CaHfGeO5 (C2/c)
functional: ML-HSE06 hybrid DFT
high-frequency relative permittivity: 3.32